Neural-network predictions (not calculations).

Q: What does ML-r²SCAN with hybrid band edges give for amorphous B2Ca2O5 on 4H-SiC (remark: a learned potential made the glass; this method failed a lab check)?
A: The conduction band offset (barrier for electrons) is 1.02 eV.